Surrogate-model predictions

formula, theory, remark, work of interfacial separation [J/m²]
Fd-3m Pd13Te3 (111) on Pm-3m YbHg (111), ML-r²SCAN+rVV10, -, 3.16
P-6m2 TaN(10-11) on R-3m RbHoO2(10-11), ML-r²SCAN+rVV10, this method failed a lab check: work of separation, 0.86
P4/mmm TaRu (110) on Fm-3m BaSe (100), ML-r²SCAN+rVV10, this method failed a lab check: work of separation, 1.18
Fd-3m NdMg2 (110) on I4/mcm Ba3SiO5 (112), ML-r²SCAN+rVV10, this method failed a lab check: work of separation, 0.97